Q: What does ML-r2SCAN and r2SCAN+rVV10 give for Mg5Se3S2 (space group P-1)?
A: The electronic dielectric constant is 5.4.

Task: estimate the ML-r2SCANh result for Cu$_{4}$Sn$_{2}$TePS$_{8}$ (space group Pnma).
Answer: electronic dielectric constant 9

Task: estimate the ML-r2SCAN result for Cs$_{2}$KNa$_{2}$PaAl$_{2}$S$_{8}$ (space group P1).
Answer: ε$_{elec}$ from r2SCAN 3.8

Q: What does ML-HSE06 give for P2S5 (space group P31m)?
A: The electronic dielectric constant is 4.5.

Q: What does ML-r2SCAN give for Cs$_{2}$SrCdBr$_{3}$Cl$_{3}$ (space group R$\bar{3}$m)?
A: The ε$_{elec}$ from r2SCAN is 2.9.

Task: estimate the ML-r2SCAN result for ScGaS$_{2}$ (space group P6$_{3}$/mmc).
Answer: electronic dielectric constant 9

Task: estimate the ML-HSE06 result for Ni$_{3}$(LaO$_{3}$)$_{2}$ (space group Pnnm).
Answer: electronic dielectric constant 4.7

Q: What does ML-r2SCAN give for Sr$_{2}$Cu$_{2}$TeSeCl$_{2}$ (space group P4mm)?
A: The electronic dielectric constant is 5.6.